Estimates from a network trained on simulations for real and hypothetical materials (not simulated directly):

With ML-DFT-r2SCAN, we obtain for TaScLaKO6 (space group Pc) a mean electron mass of 1.27 electron masses.

Calculations on TaAuCu2Te4 (space group Pma2) with ML-r2SCAN+rVV10 yield a mean electron mass of 1.02 electron masses.